ML-r2SCAN meta-GGA predicts that Ba12Pd5In [Immm] has a compression modulus of 17 GPa.
ML-r2SCAN+D4 gives Sr4N3 [P-1] a compression modulus of 49 GPa.
ML-r2SCAN meta-GGA gives Cu4IrPt3Rh6 [P4/mmm] a compression modulus of 244 GPa.
ML-r2SCAN meta-GGA gives Fe2SiS5 [I41/amd] a compression modulus of 59 GPa.